Approximate values from a learned model for materials that may not exist.

[ML-r2SCANh] In16HgZn7O32 in P-43m: density = 6.99 g/cm³
[ML-DFT-r2SCAN] Y2NiIrAl4 in Amm2: density = 5.98 g/cm³
[ML-r2SCAN+rVV10] TcRb2ClBr5 in I4mm: density = 4.23 g/cm³
[ML-PBE0] Ba3LaSb3O9 in R-3: density = 5.70 g/cm³
[ML-DFT-r2SCAN] NbInLaNaN4 in I-4: density = 5.66 g/cm³
[ML-DFT-r2SCAN] Ir3Cu2O8 in C2/m: density = 9.4 g/cm³
[ML-DFT-r2SCAN] aluminate sodalite Al6Ca4O12Te: density = 2.73 g/cm³
[ML-DFT-r2SCAN] La3Au4Ga2 in C2/m: density = 10.4 g/cm³
[ML-DFT-r2SCAN] MgHfInRh in F-43m: density = 9.8 g/cm³
[ML-r2SCAN+rVV10] YSbS3 in R-3: density = 4.02 g/cm³
[ML-DFT-r2SCAN] Sn2ZnP2 in P3m1: density = 4.99 g/cm³
[ML-DFT-r2SCAN] Li3FeCu4O8 in P-3m1: density = 5.16 g/cm³
[ML-DFT-r2SCAN] Mn3Ti2Ga4 in P-3m1: density = 6.63 g/cm³
[ML-DFT-r2SCAN] Bi31RuO32S16 in Cm: density = 8.35 g/cm³
[ML-DFT-r2SCAN] Y4Ni3Cu in Pmm2: density = 6.08 g/cm³
[ML-DFT-r2SCAN] FeAg2Hf2 in I4/mmm: density = 12.0 g/cm³
[ML-DFT-r2SCAN] Mo3Os2Ir in P4/mmm: density = 16.1 g/cm³
[ML-r2SCAN+U] Ba2CePtO6 in P21/c: density = 7.74 g/cm³
[ML-r2SCAN+rVV10] N38Cl32Al2 in C2: density = 1.93 g/cm³
[ML-DFT-r2SCAN] WY2N4 in P-3m1: density = 6.57 g/cm³
[ML-r2SCAN+rVV10] Au3InCa2 in R-3m: density = 9.8 g/cm³
[ML-DFT-r2SCAN] PtRh3La2 in R-3m: density = 11.3 g/cm³
[ML-DFT-r2SCAN] NaPOSe2 in Cmcm: density = 3.35 g/cm³
[ML-DFT-r2SCAN] Co2Hf12YLi4P6 in P1: density = 9.9 g/cm³